Surrogate-model predictions

According to ML-predicted r2SCAN+rVV10, the B2 PrMg(100)/hexagonal Tb(10-10) interface has a work of separation of 2.48 J/m².
According to ML-predicted r2SCAN+rVV10, Fm-3m Yb(110) on I-42d CuAlTe2(110) (remark: this method failed a lab check: work of separation) has a work of separation of 1.59 J/m².